Q: What does ML-r²SCAN give for amorphous Ni<sub>0.55</sub>La<sub>0.26</sub>Mo<sub>0.12</sub>B<sub>0.07</sub> alloy (remark: a learned potential made the glass)?
A: The energy of formation is -0.1 eV atom⁻¹.

Task: estimate the ML-r²SCAN, quasi-harmonic to first order result for Y2CdN (Cmcm).
Answer: α<sub>V</sub>/3 at 300 K (r2SCAN) 11 ppm/K